{"compound": "amorphous Ge22As20Se41S17", "method": "ML-r2SCAN+rVV10", "remark": "a learned potential made the glass", "Young's modulus [GPa]": 17}
{"compound": "glassy scandium-lanthanum-nitrogen-hydrogen (48 at.% Sc, 5 at.% La, 8 at.% N and 39 at.% H, 2.215 g/cc)", "method": "ML-r2SCAN+rVV10", "remark": "a learned potential made the glass", "Young's modulus [GPa]": 84}
{"compound": "melt-quenched amorphous niobium-cobalt-zirconium-silicon (65 at.% Nb, 16 at.% Co, 12 at.% Zr and 7 at.% Si)", "method": "ML-DFT (r2SCAN)", "remark": "a learned potential made the glass; the modulus is about 15% above a fully relaxed glass's", "Young's modulus [GPa]": 116}
{"compound": "amorphous B63K20Si9Zr8 oxide", "method": "ML-r2SCAN+rVV10", "remark": "a learned potential made the glass", "Young's modulus [GPa]": 33}
{"compound": "glassy Pb38.1Ti5.8Na4.3O51.8", "method": "ML-r2SCAN+rVV10", "remark": "a learned potential made the glass", "Young's modulus [GPa]": 33}
{"compound": "glassy In34.7Mg3.7Y2.9O55.7N2.9", "method": "ML-r2SCAN+rVV10", "remark": "a learned potential made the glass", "Young's modulus [GPa]": 110}
{"compound": "melt-quenched amorphous titanium-hafnium-tantalum (37 at.% Ti, 35 at.% Hf and 28 at.% Ta)", "method": "ML-DFT (r2SCAN)", "remark": "a learned potential made the glass; the modulus is about 15% above a fully relaxed glass's", "Young's modulus [GPa]": 93}
{"compound": "glassy Si29Ca4.1P1.4O65.5", "method": "ML-r2SCAN+rVV10", "remark": "a learned potential made the glass", "Young's modulus [GPa]": 64}
{"compound": "amorphous Ge51Ga19Se30", "method": "ML-r2SCAN+rVV10", "remark": "a learned potential made the glass", "Young's modulus [GPa]": 63}
{"compound": "amorphous Mo oxynitride with 30% N", "method": "ML-r2SCAN+rVV10", "remark": "a learned potential made the glass", "Young's modulus [GPa]": 95}
{"compound": "amorphous P28Nb72", "method": "ML-r2SCAN+rVV10", "remark": "a learned potential made the glass", "Young's modulus [GPa]": 170}
{"compound": "glassy tantalum-silicon-carbon-nitrogen (41 at.% Ta, 4 at.% Si, 41 at.% C and 14 at.% N, 2.937 g/cc)", "method": "ML-r2SCAN+rVV10", "remark": "a learned potential made the glass", "Young's modulus [GPa]": 359}
{"compound": "glassy Zn34.1Si6.8Al4.5O54.5", "method": "ML-r2SCAN+rVV10", "remark": "a learned potential made the glass", "Young's modulus [GPa]": 90}
{"compound": "amorphous W36Sn15Se49", "method": "ML-r2SCAN+rVV10", "remark": "a learned potential made the glass", "Young's modulus [GPa]": 49}
{"compound": "melt-quenched amorphous tungsten-iridium-cobalt (69 at.% W, 17 at.% Ir and 14 at.% Co)", "method": "ML-DFT (r2SCAN)", "remark": "a learned potential made the glass; the modulus is about 15% above a fully relaxed glass's", "Young's modulus [GPa]": 216}
{"compound": "melt-quenched amorphous zirconium-platinum-tungsten-phosphorus (69 at.% Zr, 18 at.% Pt, 4 at.% W and 9 at.% P)", "method": "ML-DFT (r2SCAN)", "remark": "a learned potential made the glass; the modulus is about 15% above a fully relaxed glass's", "Young's modulus [GPa]": 95}
{"compound": "glassy Sn25Ge6.1Ga2.7O66.2", "method": "ML-r2SCAN+rVV10", "remark": "a learned potential made the glass", "Young's modulus [GPa]": 117}
{"compound": "glassy In15.4Zn11Sn8.1Al6.1O59.4", "method": "ML-r2SCAN+rVV10", "remark": "a learned potential made the glass", "Young's modulus [GPa]": 113}
{"compound": "glassy Ga32.7Al3.9Hf2.8O60.6", "method": "ML-r2SCAN+rVV10", "remark": "a learned potential made the glass", "Young's modulus [GPa]": 124}
{"compound": "glassy molybdenum-aluminum-silicon (26 at.% Mo, 25 at.% Al and 49 at.% Si)", "method": "ML-DFT (r2SCAN)", "remark": "a learned potential made the glass; the modulus is about 15% above a fully relaxed glass's", "Young's modulus [GPa]": 164}
{"compound": "glassy Li47.3Ti9.7O43", "method": "ML-r2SCAN+rVV10", "remark": "a learned potential made the glass", "Young's modulus [GPa]": 79}
{"compound": "amorphous Ag68Ca22N10 oxynitride with 21% N", "method": "ML-r2SCAN+rVV10", "remark": "a learned potential made the glass", "Young's modulus [GPa]": 54}
{"compound": "glassy La15.1Ti14.3Ge6.5O64.2", "method": "ML-r2SCAN+rVV10", "remark": "a learned potential made the glass", "Young's modulus [GPa]": 89}
{"compound": "glassy In15.8Hf14.4Sn5.8O64", "method": "ML-r2SCAN+rVV10", "remark": "a learned potential made the glass", "Young's modulus [GPa]": 124}